Compound	Space group	Method	Result
Ag2ReBr6	R-3	ML-r2SCAN+rVV10	energy separation to the next valence band of the same spin 0.014 eV
YZn3Ga2Ge2Au2	I4mm	ML-r²SCAN	CIE 1976 lightness 83.2
YGaO3	Imma, orthorhombic	ML-r²SCAN	ratio of bulk modulus to shear modulus 2.49
Na2MgSi	P-43m, cubic	ML-r²SCAN	normal-incidence reflectivity from ε_∞ 0.325